compound & theory & valence offset (film less substrate) [eV] \\
\hline
P4/nmm CaHCl(001) on I-42d MgSiAs2(110) & ML-r²SCAN+rVV10 with HSE06 band edges & -2.2 \\